Machine-learning estimates, not calculations

P63/mcm Sc5Ge3(10-11) on P-3m1 CaCd2As2(0001); ML-estimated r2SCAN+rVV10 (remark: this method failed a lab check: work of separation); interfacial work of separation: 1.6 J m⁻²